a-As0.58In0.36Ge0.06 was studied in ML-r2SCAN+rVV10 (remark: a learned potential made the glass), where its energy of formation equals -0.2 eV per atom.
CaCsPO4 (P21/m) was studied in ML-DFT (r2SCAN), where its electronic contribution to the dielectric constant from r2SCAN equals 2.6.
Within ML-r2SCAN+rVV10 with HSE06 band edges, Ni on Zn's site in Zn3BeTe4 (P-43m) (in the growth that favours it most) (remark: further charges may be stable) is found to have a defect formation energy at mid-gap of 0.6 eV.
Within ML-GW (G₀W₀@r2SCAN), CuIn2Ta3Sr4O15 (P-3m1) is found to have a predicted band gap E_g of 2.2 eV.
the CrYO3(11-20) surface (R3c) (from the bulk band edges) was studied in ML-r2SCAN+U, where its ionisation energy equals 5.8 eV.
Within ML-DFT (r2SCAN), the Al6PtLa(112) surface (P4/mmm) is found to have a WF of 4.2 eV.
cubic CsBr (110) on cubic HfO2 (110) was studied in ML-r2SCAN+rVV10 (remark: this method failed a lab check), where its work of separation (WoS) equals 0.6 J/m2.
Within ML-hybrid DFT (HSE06), Nb2IrRuO8 (C2/m) is found to have a high-frequency dielectric constant ε_∞ of 7.7.
Ti9Mg3Sr8Ge8 (C2/m) was studied in ML-DFT (r2SCAN), where its E_form equals -0.5 eV per atom.
Within ML-DFT (r2SCAN), Ta3HgB2 (F-43m) is found to have a predicted band gap E_g of 0.0 eV.
Within ML-r2SCAN and r2SCAN+rVV10, Ca6Te3Se2S (C2/m) is found to have an ε(0) of 12.
a-Si0.45C0.29Mo0.26 (2.160 g/cc) was studied in ML-r2SCAN+rVV10 (remark: a learned potential made the glass), where its Young's modulus equals 155 GPa.
Within ML-r2SCAN and HSE06, CsK2YP2O8 (P-3m1) is found to have an ε(0) of 9.
ZrAc3K3S8 (P2/m) was studied in ML-r2SCAN+rVV10, where its hole effective mass equals 1.7 m0.
Within ML-DFT (r2SCAN), Sr3MoO6 (P21/c) is found to have a hole effective mass of 6 m0.
Within an ML model of a dielectric-dependent hybrid + SOC, β-(Al0.375Ga0.625)2O3/β-(Al0.75Ga0.25)2O3, pseudomorphic on β-Ga2O3(010) (remark: this method failed a lab check) is found to have a ΔE_v (first layer relative to the second layer) of 0.2 eV.
Within ML-DFT (r2SCAN), a film of RhPb2 on AlGaN2 (000-1) is found to have a specific interface energy γ_i of 2.0 J/m2.
Al3In2Sb3As2 (F-43m) was studied in ML-HSE06 with spin-orbit coupling, where its predicted band gap E_g equals 0.9 eV.
The (103) surface of BaPd2As2 (P4/mmm) was studied in ML-DFT (r2SCAN), where its WF equals 3.6 eV.
Within ML-r2SCANh, LiSr3Sc2InSb2O5 (I-4m2) is found to have an E_form of -2.6 eV per atom.
Within ML-r2SCAN+D3, a-Ge0.55S0.45 (remark: a learned potential made the glass) is found to have a ΔE_f of -0.1 eV per atom.
face-centered cubic Al (111) on monoclinic ScTaO4 (010) was studied in ML-r2SCAN+rVV10 (remark: this method failed a lab check), where its work of separation (WoS) equals 0.8 J/m2.
Within ML-hybrid DFT (HSE06), H vacancy in C4H5N9Zn (P21/c) (remark: further charges may be stable) is found to have a (0/-) level relative to the valence band maximum of 4.2 eV.
NiIr (P-3m1) was studied in ML-DFT (r2SCAN), where its bulk modulus B equals 287 GPa.
CaP2S6 (Fm-3m) was studied in ML-r2SCAN+rVV10, where its hole effective mass equals 1.4 m0.
Within ML-r2SCAN+rVV10, monolayer WSi2N4 supported on Cu3Au (111) is found to have an unrelaxed separation energy per unit area of 0.4 J/m2.
Within ML-DFT (r2SCAN), the NbZrHf2N(010) surface (P-1) is found to have an energy of adsorption of CO (r²SCAN meta-GGA) of -3.5 eV.
Within ML-r2SCAN+rVV10, Rh(001) on MoN(10−10) (δ-MoN structure) (remark: this method failed a lab check) is found to have an interfacial cleavage energy of 3.7 J/m2.
Within ML-r2SCAN+rVV10 with HSE06 band edges, monolayer SnSe2 supported on Zr (0001) (remark: this method failed a lab check) is found to have an n-type SBH of 0.6 eV.
AuRhTa2 (P4mm) was studied in ML-DFT (r2SCAN), where its predicted band gap E_g equals 0.0 eV.
Within ML-r2SCAN+U+rVV10, WV2F12 (C2/m) is found to have an electron band mass of 22 m0.
Within ML-hybrid DFT (HSE06), a-S0.66Sb0.2Ge0.14 (remark: a learned potential made the glass) is found to have a predicted band gap (tail states excluded) of 2.7 eV.